# Surrogate-model predictions for real and hypothetical materials (not calculations)

CdSrRuO4 (No. 91) | ML-r2SCAN | estimated electronic band gap: 0.29 eV
K2ZnSn7TeBr16 (No. 4) | ML-r2SCAN+rVV10 | electron band mass: 0.91 mₑ
LaY3S6 (P21/m), neutral S vacancy, S-rich | ML-r2SCAN | defect formation enthalpy ΔHf: 3.66 eV
Ba2Cu(VO4)2 (No. 12) | ML-r2SCAN | electron band mass: 15.2 mₑ